Surrogate-model predictions

tetragonal BaS₃(100)/cubic KCl(110) by ML-estimated r2SCAN+rVV10 => work of separation 0.3 J/m²
Fm-3m Pt(110) on Fm-3m Co(100) by ML-estimated r2SCAN+rVV10 => work of separation 4.4 J/m²
cubic HoMg(100)/cubic Nb₃Sn(100) by ML-estimated r2SCAN+rVV10 => work of separation 3 J/m²
rhombohedral AlF₃(01-12)/trigonal MgI₂(0001) by ML-estimated r2SCAN+rVV10 => work of separation 0.2 J/m²
Nb₂C(01−12) covered by Ir(111) by ML-estimated r2SCAN+rVV10 (remark: this method has passed no lab check, and failed one on pairs that react) => work of separation 4.5 J/m²
cubic Cs₂GeF₆(110)/cubic HoNiSb(110) by ML-estimated r2SCAN+rVV10 => work of separation 0.7 J/m²
cubic YMg(100)/hexagonal MoC(11-20) by ML-estimated r2SCAN+rVV10 => work of separation 3.3 J/m²
P63/mmc Ti3AlC2(0001) on Pm-3m NdB6(111) by ML-estimated r2SCAN+rVV10 => work of separation 3.8 J/m²